Surrogate-model predictions

ML-estimated r2SCAN+rVV10 run on orthorhombic FeAl3Si2(110) with a tetragonal CuAl2(110) overlayer finished: work of separation = 2.52 J/m²
ML-estimated r2SCAN+rVV10 run on cubic MgAg(111) with a hexagonal Ru(0001) overlayer finished: work of separation = 2.95 J/m²
ML-estimated r2SCAN+rVV10 run on I4/mcm V5Si3(101) on Fm-3m ScB12(111) finished: work of separation = 5.14 J/m²
ML-estimated r2SCAN+rVV10 run on monoclinic BiVO4(110) with a cubic V3Sn(100) overlayer (remark: this method failed a lab check: work of separation) finished: work of separation = 2.07 J/m²